# Surrogate-model predictions (not calculations)

compound	symmetry	theory	estimated direct gap E<sub>g</sub>^dir [eV]
AgMgAlTe<sub>3</sub>	P2<sub>1</sub>/c	ML-r²SCAN	1.78
Cs4Pd2BiAs	Amm2	ML-HSE06	1.21
MgSi(TaO<sub>4</sub>)<sub>2</sub>	C2/m	ML-r²SCAN	3.52
Sr<sub>2</sub>Al<sub>2</sub>HgGeS<sub>7</sub>	Cm	ML-r²SCAN	2.51
Fr2Cs2Co3F10	Cc	ML-r²SCAN+U	3.56
Pb4Sn2VSbO13	P21	ML-r²SCAN	2.27
RbNaSnSi<sub>5</sub>As<sub>4</sub>P<sub>2</sub>	P2<sub>1</sub>/m	ML-r²SCAN	1.51
LaSF2	P-1	ML-HSE06+D3	3.26
K<sub>2</sub>S<sub>2</sub>O<sub>7</sub>	P-1	ML-r²SCAN	6.21
MnGa<sub>2</sub>Br<sub>2</sub>Cl<sub>6</sub>	C2/m	ML-r²SCAN+U+rVV10	3.77
Ca<sub>2</sub>Cu<sub>3</sub>Si<sub>2</sub>AgS<sub>8</sub>	I-42m	ML-r²SCAN+rVV10	2.14
Lu2Mn2O7	Fd-3m	ML-r²SCAN	1.75